Estimates from a network trained on simulations for known or invented materials

| formula | space group | functional | remark | result |
|---|---|---|---|---|
| In0.125Ga0.875As/AlAs0.4375Sb0.5625 on GaAs(001) | - | ML-HSE06 + spin-orbit coupling | this method failed a lab check | valence band offset Ev(In0.125Ga0.875As) − Ev(AlAs0.4375Sb0.5625) -0.26 eV |
| Rb3Sr2CaO3 | Pmn2_1 | ML-r2SCAN+U | - | estimated bandgap 0.00 eV |